{"compound": "Mg3Zn3Te4Se2", "space_group": "#122", "method": "ML-DFT-r2SCAN", "isotopically pure average lattice thermal conductivity at 300 K (r2SCAN, BTE) [W/m-K]": 9}
{"compound": "Cs2CdNiBr6", "space_group": "#225", "method": "ML-r2SCAN+U", "hole effective mass mh* [mₑ]": 1.1}
{"compound": "cobalt monosilicide on top of zinc telluride (001)", "method": "ML-r2SCAN with HSE06 band edges", "remark": "this method failed a lab check", "φBn [eV]": 1.3}
{"compound": "Y3ScSi3Ni", "space_group": "#146", "system": "(02-21)-oriented surface", "method": "ML-DFT-r2SCAN", "surface energy γ [J m⁻²]": 1.4}
{"compound": "CdAl4As4Se", "space_group": "#160", "system": "H interstitial defect, in the growth that favours it most", "method": "ML-r2SCAN with HSE06 band edges", "remark": "further charges may be stable", "defect formation energy at mid-gap [eV]": 1.8}
{"compound": "TlGd(NO3)2", "space_group": "#15", "method": "ML-DFT-r2SCAN", "hole effective mass mh* [mₑ]": 3.2}
{"compound": "Sr2PtCrO6", "space_group": "R-3m", "method": "ML-DFT-r2SCAN", "formation energy from the elements [eV/atom]": -2.1}
{"compound": "Zr2Cu", "space_group": "#139", "system": "(110)-oriented surface", "method": "ML-r2SCAN+rVV10", "E_vac − EF [eV]": 3.9}